These calculated values have been blurred a little, so none is exact.

If approximate r2SCAN+rVV10 with HSE06 band edges is used for Fddd Ag2SO4(011) on Fm-3m ThO2(110), the resulting conduction band offset ΔE_c (positive if lower in the substrate) is about -1.75 eV.
Checked the approximate HSE06 hybrid DFT interfacial segregation energy (Si bulk reference) for interstitial Br at the Si₀.₅Ge₀.₅/Si(111) interface (1.95×10¹⁴ cm⁻²) (remark: another sort of site lies lower; the alloy is an ordered stand-in) and got about -0.3 eV.
For Zn migration by the interstitial mechanism in AlN (P63mc, wurtzite, charge +2), approximate r2SCAN meta-GGA gives the upper bound on the 3D migration barrier as about 1.48 eV.
Approximate HSE06 hybrid DFT puts the pairing energy (energy released on pairing) for neutral pair from neutral constituents for Hᵢ-Zn_Ga in monoclinic Ga₂O₃ at about 3.57 eV.
Within the approximate HSE06 hybrid DFT approximation, the pairing energy (energy released on pairing) for neutral pair from neutral constituents for F_O-Cl_O in monoclinic ZrO₂ takes the value -0.20 eV.
Turning to a solid solution of barium in ruthenium at a temperature of 850 K, the approximate r2SCAN meta-GGA Gibbs energy of GB segregation amounts to -1.44 eV.
In approximate r2SCAN meta-GGA, the migration energy barrier E_m parallel to the (0 0 1) plane associated with Hf migration by the vacancy mechanism in YOF (R-3m, rhombohedral, on Y's site, paired with a vacancy of Y, charge -2) is 2.67 eV.
Within the approximate r2SCAN meta-GGA approximation, the work of separation W_sep without relaxation for largely disordered Al₃Zr on a-Al₂O₃, with 7 interfacial O atoms per nm² (remark: a learned potential made the glass) takes the value about 1.7 J m-2.
In the case of the diamond(111)/magnesium interface (remark: this method failed its lab check), the barrier height Φ_Bp from approximate r2SCAN with HSE06 band edges is 0.7 eV.
The approximate HSE06 hybrid DFT functional places the change in band lineup (In₀.₂₅Ga₀.₇₅As minus GaAs) for interstitial H at the In₀.₂₅Ga₀.₇₅As/GaAs(001) interface (1.56×10¹⁴ cm⁻²) at about -0.03 eV.
Density functional theory with approximate r2SCAN with HSE06 band edges puts the barrier height Φ_Bp for the c-BN(110)/nickel monoaluminide interface (remark: this method failed its lab check) at about 3.47 eV.
[approximate r2SCAN with HSE06 band edges] The barrier height Φ_Bp for the silicon(111)/cobalt disilicide interface, with interfacial Y (remark: this method failed its lab check) is 0.96 eV.
The pairing energy (energy released on pairing) for neutral pair from neutral constituents obtained with approximate HSE06 hybrid DFT for Zn_Al-Ga_Al in sapphire (Al₂O₃) is -0.1 eV.
In approximate r2SCAN meta-GGA, the pairing energy (energy released on pairing) for F_O• + S_O•••••• ⇌ (F_O–S_O)••••••• associated with F on O's site next to S on O's site in monoclinic HfO2 (P21/c) (remark: F_O–S_O(+7) is lower with its parts further apart; F_O–S_O(+7) may not be converged; the host may rearrange around S_O(+6); S_O(+6) may not be converged; a level of F_O–S_O may be missing) is -0.48 eV.
If you need the pairing energy (energy released on pairing) for neutral pair from neutral constituents for Ge on Si's site next to Ge on Si's site in α-quartz SiO2 (P3221), approximate HSE06 hybrid DFT gives about 0.20 eV.
